Estimates, from a fitted model

# ML-estimated static relative permittivity
FeCl2O6, 6.6
Sr5Ta1.6Nb2.4O15, 36.7
TiGaKO4, 9.5
GdSrO3 [P63cm], 17.2
MgLi2O8Te2, 11.4
Bi1.88In0.12O3, 39.9
Sr5Ta2.8Nb1.2O15, 33.7
K0.8Rb0.2Br, 4.82